Q: What does ML-r2SCAN give for Fe2LaO6 (space group P-31m, no. 162)?
A: The highest magnetic moment on any atom is 2.92 Bohr magnetons.

Q: What does ML-r2SCAN give for RuWPdO6 (space group Cmmm, no. 65)?
A: The highest magnetic moment on any atom is 1.03 Bohr magnetons.